{"formula": "Lu7Bi5TePt6", "sg": "P2/m", "xc": "ML-DFT-r2SCAN", "Young modulus [GPa]": 94}
{"formula": "Sc2FeMg8", "sg": "P4/mmm", "xc": "ML-DFT-r2SCAN", "Young modulus [GPa]": 69}
{"formula": "Sr14Al10Rh7", "sg": "P63/mmc", "xc": "ML-DFT-r2SCAN", "Young modulus [GPa]": 59}
{"formula": "Ag2TiO3", "sg": "C2/c", "xc": "ML-DFT-r2SCAN", "Young modulus [GPa]": 57}
{"formula": "BaFr2SnS4", "sg": "P3121", "xc": "ML-DFT-r2SCAN", "Young modulus [GPa]": 25}
{"formula": "MnAl9Zn8Te16", "sg": "Pmm2", "xc": "ML-r2SCAN+rVV10", "Young modulus [GPa]": 60}
{"formula": "SnTi5O6", "sg": "P-6", "xc": "ML-r2SCAN+U", "Young modulus [GPa]": 223}
{"formula": "NiCu2Au2", "sg": "R-3m", "xc": "ML-DFT-r2SCAN", "Young modulus [GPa]": 113}
{"formula": "CuHg2Te3", "sg": "Imm2", "xc": "ML-DFT-r2SCAN", "Young modulus [GPa]": 32}
{"formula": "InCoPt", "sg": "P4122", "xc": "ML-DFT-r2SCAN", "Young modulus [GPa]": 122}
{"formula": "Na2CuB15N2", "sg": "P42/mmc", "xc": "ML-DFT-r2SCAN", "Young modulus [GPa]": 337}
{"formula": "K2Ti3O8", "sg": "P-1", "xc": "ML-r2SCAN+U", "Young modulus [GPa]": 67}
{"formula": "ordered Sr0.75Ca0.25ZrO3", "sg": "Pm", "xc": "ML-r2SCAN+rVV10", "Young modulus [GPa]": 232}
{"formula": "Y2Fe9Zn", "sg": "P4/mmm", "xc": "ML-DFT-r2SCAN", "Young modulus [GPa]": 121}
{"formula": "Al2MnO6", "sg": "P42/mnm", "xc": "ML-r2SCAN+U", "Young modulus [GPa]": 370}
{"formula": "Ba12In2Ag3Au", "sg": "C2/c", "xc": "ML-r2SCAN+rVV10", "Young modulus [GPa]": 19}
{"formula": "Zr5Ti3Be3Al16Ni2", "sg": "P4/mmm", "xc": "ML-DFT-r2SCAN", "Young modulus [GPa]": 213}
{"formula": "BaLi6Ti8F24", "sg": "P6/mmm", "xc": "ML-DFT-r2SCAN", "Young modulus [GPa]": 85}
{"formula": "MnOSn", "sg": "F-43m", "xc": "ML-DFT-r2SCAN", "Young modulus [GPa]": 65}
{"formula": "Sc4MoCu4O3", "sg": "P-3m1", "xc": "ML-DFT-r2SCAN", "Young modulus [GPa]": 159}
{"formula": "HfCd2Ag6W3Se16", "sg": "I-4", "xc": "ML-DFT-r2SCAN", "Young modulus [GPa]": 23}
{"formula": "BaSr4ZnGa5", "sg": "Pmm2", "xc": "ML-DFT-r2SCAN", "Young modulus [GPa]": 47}
{"formula": "Ti3PtSe4S4", "sg": "P63/m", "xc": "ML-r2SCAN+rVV10", "Young modulus [GPa]": 54}
{"formula": "La3YIn4", "sg": "P4/mmm", "xc": "ML-DFT-r2SCAN", "Young modulus [GPa]": 63}
{"formula": "Pt3Ge2", "sg": "P-3m1", "xc": "ML-DFT-r2SCAN", "Young modulus [GPa]": 129}
{"formula": "C8H18P2S", "sg": "P-1", "xc": "ML-r2SCAN+rVV10", "Young modulus [GPa]": 12}
{"formula": "Nd6Mg9Zn14Cu6Au3", "sg": "P21/m", "xc": "ML-DFT-r2SCAN", "Young modulus [GPa]": 93}
{"formula": "Ag2NiO4", "sg": "I41/a", "xc": "ML-r2SCAN+U", "Young modulus [GPa]": 126}
{"formula": "Ca2LaInO5", "sg": "Cmc21", "xc": "ML-DFT-r2SCAN", "Young modulus [GPa]": 115}
{"formula": "CsTlZrS3", "sg": "P21", "xc": "ML-DFT-r2SCAN", "Young modulus [GPa]": 23}
{"formula": "Ba2Al2V3Ga5Ge6", "sg": "P42/mnm", "xc": "ML-DFT-r2SCAN", "Young modulus [GPa]": 132}
{"formula": "PtVRu6", "sg": "P-6m2", "xc": "ML-DFT-r2SCAN", "Young modulus [GPa]": 416}